Rough figures, taken from calculations and perturbed at random.

The pair binding energy (positive means attraction) for (W(Hf)–H(i))⁰ formed from W(Hf)⁺¹ + H(i)⁻¹ for a complex of a W atom occupying a Hf lattice site and a H interstitial in ordered Hf0.5Zr0.5O2 (Pc, monoclinic, an ordered alloy), according to approximate HSE06, is 0.7 eV.
In this work, the pair binding energy (positive means attraction) for (La(Hf)–Sr(Hf))⁰ formed from La(Hf)⁰ + Sr(Hf)⁰ for a complex of a La atom occupying a Hf lattice site and a Sr atom occupying a Hf lattice site in monoclinic HfO2 (remark: the host may rearrange around La_Hf–Sr_Hf(0); the host may rearrange around Sr_Hf(0)) at the approximate PBE0 level is 0.75 eV.
If you need the pair binding energy (positive means attraction) for (Ge(Ga)–V(O))⁺¹ formed from Ge(Ga)⁺¹ + V(O)⁰ for Ge on Ga's site next to a vacancy of O in β-Ga2O3 (C2/m), approximate r2SCAN gives about 0.26 eV.
We consider Li on Al's site next to Y on Al's site in wurtzite AlN (P63mc), for which the approximate r2SCAN pair binding energy (positive means attraction) for (Li(Al)–Y(Al))⁻² formed from Li(Al)⁻² + Y(Al)⁰ is -0.06 eV.
The approximate PBE0 data give the pair binding energy (positive means attraction) for (Ag(Zn)–Ga(Zn))⁺¹ formed from Ag(Zn)⁰ + Ga(Zn)⁺¹ for a complex of an Ag atom occupying a Zn lattice site and a Ga atom occupying a Zn lattice site in zinc oxide ZnO as -0.1 eV.
The approximate PBE0 functional places the pair binding energy (positive means attraction) for (S(O)–Ga(i))⁺¹ formed from S(O)⁰ + Ga(i)⁺¹ for a complex of a S atom occupying an O lattice site and interstitial Ga in monoclinic Ga2O3 at 0.0 eV.
The approximate r2SCAN prediction for the pair binding energy (positive means attraction) for (F(i)–H(i))⁻² formed from F(i)⁻¹ + H(i)⁻¹ of interstitial F next to interstitial H in monoclinic HfO2 (P21/c) (remark: F_i–H_i can rearrange into a lower defect; F_i can rearrange into a lower defect) is 0.1 eV.
Using approximate HSE06, we find that the pair binding energy (positive means attraction) for Fermi level at the valence band maximum for a complex of a S atom occupying an As lattice site and a S atom occupying an As lattice site in gallium arsenide GaAs is about -0.32 eV.
If approximate PBE0 is used for a complex of a Sc atom occupying a Hf lattice site and a Ta atom occupying a Hf lattice site in ferroelectric orthorhombic HfO2 (remark: some electrons of Sc_Hf–Ta_Hf(-5) may be the host's own; Sc_Hf–Ta_Hf(-5) may not be converged; some electrons of Ta_Hf(-4) may be the host's own), the resulting pair binding energy (positive means attraction) for (Sc(Hf)–Ta(Hf))⁻⁵ formed from Sc(Hf)⁻¹ + Ta(Hf)⁻⁴ is about -0.45 eV.
In the approximate HSE06 description of a complex of a F atom occupying an O lattice site and a Ga atom occupying a Zr lattice site in monoclinic ZrO2, the pair binding energy (positive means attraction) for Fermi level at the conduction band minimum is about 0.7 eV.
Estimated pair binding energy (positive means attraction) for (As(Si)–B(C))⁺¹ formed from As(Si)⁺¹ + B(C)⁰ for As on Si's site next to B on C's site in 4H-SiC (P63mc) (approximate r2SCAN): about 1.01 eV.
The approximate HSE06 result for the pair binding energy (positive means attraction) for Fermi level in the middle of the gap of a complex of a Ga atom occupying a Cd lattice site and a Na atom occupying a Cd lattice site in cadmium telluride CdTe is about 0.67 eV.
The approximate HSE06 pair binding energy (positive means attraction) for Fermi level at the valence band maximum for N on As's site next to Te on As's site in zinc-blende GaAs (F-43m) is 0.38 eV.
